A fitted model's guesses for known or invented materials (not simulated directly).

[ML-DFT-r2SCAN] Be15Zn16AlPTe31 in Cm: B0 = 52 GPa
[ML-DFT-r2SCAN] ordered In2.5Ga2.5Ag3Pd2 in P-6m2: B0 = 96 GPa